ML estimates for real and hypothetical materials

[ML-r2SCAN] Ga51Co34Hf15 glass (at.%) (remark: a learned potential made the glass; the modulus is about 15% above a fully relaxed glass's): modulus of elasticity = 116 GPa
[ML-r2SCAN+rVV10] amorphous Fe61Hf35Al4 oxide (remark: a learned potential made the glass): modulus of elasticity = 118 GPa
[ML-r2SCAN] Fe63Y21W16 glass (at.%) (remark: a learned potential made the glass; the modulus is about 15% above a fully relaxed glass's): modulus of elasticity = 92 GPa
[ML-r2SCAN] Zr40Mg37Ta23 glass (at.%) (remark: a learned potential made the glass; the modulus is about 15% above a fully relaxed glass's): modulus of elasticity = 68 GPa
[ML-r2SCAN+rVV10] amorphous Ge10Si5Te70Se15 (at.%) (remark: a learned potential made the glass): modulus of elasticity = 17.9 GPa
[ML-r2SCAN+rVV10] amorphous In24Ge15Se61 (at.%) (remark: a learned potential made the glass): modulus of elasticity = 28.0 GPa
[ML-r2SCAN+rVV10] amorphous SnO2–ZnO–GeO2 (53 mol% SnO2, 28 mol% ZnO, 19 mol% GeO2) (remark: a learned potential made the glass): modulus of elasticity = 109 GPa
[ML-r2SCAN+rVV10] amorphous Si0.43Ca0.27Hf0.23Y0.07O0.87N0.55 (remark: a learned potential made the glass): modulus of elasticity = 114 GPa
[ML-r2SCAN+rVV10] amorphous Ga2O3–ZrO2 (90.5 mol% Ga2O3, 9.5 mol% ZrO2) (remark: a learned potential made the glass): modulus of elasticity = 119 GPa
[ML-r2SCAN] amorphous Zr59Ni33N8 (at.%) (remark: a learned potential made the glass; the modulus is about 15% above a fully relaxed glass's): modulus of elasticity = 91 GPa
[ML-r2SCAN] Ti91B9 glass (at.%) (remark: a learned potential made the glass; the modulus is about 15% above a fully relaxed glass's): modulus of elasticity = 98 GPa
[ML-r2SCAN+rVV10] amorphous ZrO2–HfO2–Y2O3–TiO2 (57.6 mol% ZrO2, 23.9 mol% HfO2, 8.7 mol% Y2O3, 9.8 mol% TiO2) (remark: a learned potential made the glass): modulus of elasticity = 136 GPa
[ML-r2SCAN+rVV10] amorphous Sn70Sb30 oxide (remark: a learned potential made the glass): modulus of elasticity = 115 GPa
[ML-r2SCAN+rVV10] amorphous PbO–La2O3 (76.5 mol% PbO, 23.5 mol% La2O3) (remark: a learned potential made the glass): modulus of elasticity = 40.1 GPa
[ML-r2SCAN+rVV10] amorphous Ta2O5–GeO2 (57.5 mol% Ta2O5, 42.5 mol% GeO2) (remark: a learned potential made the glass): modulus of elasticity = 84 GPa
[ML-r2SCAN+rVV10] amorphous In55Ga27Sn11Ge7 oxide (remark: a learned potential made the glass): modulus of elasticity = 110 GPa
[ML-r2SCAN] amorphous Ni47P53 (at.%) (remark: a learned potential made the glass; the modulus is about 15% above a fully relaxed glass's): modulus of elasticity = 109 GPa
[ML-r2SCAN+rVV10] amorphous Si0.67Mg0.18Y0.15O1.27N0.32 (remark: a learned potential made the glass): modulus of elasticity = 109 GPa
[ML-r2SCAN+rVV10] amorphous Y73B10H17 (at.%, 2.886 g/cc) (remark: a learned potential made the glass): modulus of elasticity = 82 GPa
[ML-r2SCAN+rVV10] amorphous Te78Y10B8Ta4 oxynitride with 7% N (remark: a learned potential made the glass): modulus of elasticity = 47.9 GPa
[ML-r2SCAN+rVV10] amorphous Ta2O5–Al2O3 (71 mol% Ta2O5, 29 mol% Al2O3) (remark: a learned potential made the glass): modulus of elasticity = 96 GPa
[ML-r2SCAN+rVV10] amorphous Sr32Sn8Sb24S36 (at.%) (remark: a learned potential made the glass): modulus of elasticity = 34.3 GPa
[ML-r2SCAN+rVV10] amorphous Hf0.64Zr0.29La0.07O0.79N0.79 (remark: a learned potential made the glass): modulus of elasticity = 150 GPa
[ML-r2SCAN+rVV10] amorphous TeO2–HfO2 (59 mol% TeO2, 41 mol% HfO2) (remark: a learned potential made the glass): modulus of elasticity = 64 GPa
[ML-r2SCAN+rVV10] amorphous Si70Mg30 oxynitride with 14% N (remark: a learned potential made the glass): modulus of elasticity = 101 GPa
[ML-r2SCAN] Ta76Ge3B21 glass (at.%) (remark: a learned potential made the glass; the modulus is about 15% above a fully relaxed glass's): modulus of elasticity = 194 GPa
[ML-r2SCAN+rVV10] amorphous Na2O–GeO2 (57.5 mol% Na2O, 42.5 mol% GeO2) (remark: a learned potential made the glass): modulus of elasticity = 45.0 GPa
[ML-r2SCAN+rVV10] amorphous CaO–Al2O3–Na2O (56.1 mol% CaO, 25.9 mol% Al2O3, 18 mol% Na2O) (remark: a learned potential made the glass): modulus of elasticity = 73 GPa
[ML-r2SCAN+rVV10] amorphous Ge41Te22S37 (at.%) (remark: a learned potential made the glass): modulus of elasticity = 24.8 GPa
[ML-r2SCAN+rVV10] amorphous Hf0.87Zr0.13O1.71N0.19 (remark: a learned potential made the glass): modulus of elasticity = 154 GPa
[ML-r2SCAN+rVV10] amorphous Ge23S66Se11 (remark: a learned potential made the glass): modulus of elasticity = 11.7 GPa
[ML-r2SCAN+rVV10] amorphous Ge33Te55S12 (remark: a learned potential made the glass): modulus of elasticity = 21.8 GPa